{"formula": "Cs3SeIrF9", "sg": "P-6m2", "xc": "ML-HSE06 hybrid DFT", "predicted band gap [eV]": 2.12}
{"formula": "InGeCl3", "sg": "R3c", "xc": "ML-HSE06+D3", "predicted band gap [eV]": 3.82}
{"formula": "Ag2ZnSiSe3S", "sg": "P1", "xc": "ML-DD-RSH-CAM with spin-orbit coupling", "predicted band gap [eV]": 2.55}
{"formula": "silver manganese iron oxide AgMn2FeO6", "sg": "Pnma", "xc": "ML-PBE0", "predicted band gap [eV]": 2.95}